{"compound": "I4/mmm Mn2Au(001)/P-3m1 SrMg2Sb2(0001) interface", "method": "ML-r2SCAN+rVV10", "remark": "this method failed a lab check", "work of interfacial separation [J m-2]": 1.54}
{"compound": "Fm-3m PbSe(110)/Fm-3m TaN(100) interface", "method": "ML-r2SCAN+rVV10", "remark": "this method failed a lab check", "work of interfacial separation [J m-2]": 1.08}
{"compound": "Cmcm InPO4(011)/Pnma Sr2Si(001) interface", "method": "ML-r2SCAN+rVV10", "remark": "this method failed a lab check", "work of interfacial separation [J m-2]": 2.10}
{"compound": "Pnma Tl2BeF4(011) on R3m Ga3PO7(11-20)", "method": "ML-r2SCAN+rVV10", "remark": "this method failed a lab check", "work of interfacial separation [J m-2]": 1.31}
{"compound": "Pnnm CaCl2(010) on Fm-3m Au(100), fit 2", "method": "ML-r2SCAN+rVV10", "remark": "this method failed a lab check", "work of interfacial separation [J m-2]": 0.58}
{"compound": "Fddd Ag2SO4(111) on P21/c MoO2(010)", "method": "ML-r2SCAN+rVV10", "remark": "this method failed a lab check", "work of interfacial separation [J m-2]": 0.75}
{"compound": "Pm-3n Nb3Pt(100)/Fm-3m MgO(100) interface", "method": "ML-r2SCAN+rVV10", "remark": "this method failed a lab check", "work of interfacial separation [J m-2]": 1.36}
{"compound": "P6/mmm ThIr5(0001)/P63/mmc Ru(10-10) interface, coincidence cell 2", "method": "ML-r2SCAN+rVV10", "remark": "this method failed a lab check", "work of interfacial separation [J m-2]": 5.75}